These calculated values have been blurred a little, so none is exact

monoclinic HfO2 (#14), vacancy–F defect pair (V(Hf)–F(O)); approximate HSE06 (remark: the host may rearrange around F_O–v_Hf(0); the host may rearrange around F_O–v_Hf(-1)); (-/0) acceptor level above the valence band 1.4 eV